1. AlAs0.625P0.375/Ge heterojunction, strained to Si0.25Ge0.75 (001): ML-HSE06 + SOC (remark: this method failed a lab check) conduction band offset of Ge with respect to AlAs0.625P0.375 0.25 eV
2. Ti5BiN4 [C2/m, no. 12]: ML-DFT-r2SCAN K0 178 GPa
3. In0.25Al0.4375Ga0.3125N/ZnO heterojunction, strained to CdO (0001): ML-HSE06 + SOC (remark: this method failed a lab check) valence band offset of In0.25Al0.4375Ga0.3125N with respect to ZnO -0.06 eV
4. interface between HfW and amorphous HfO2: ML-DFT-r2SCAN (remark: a learned potential made the glass) rigid work of separation 3.71 J/m^2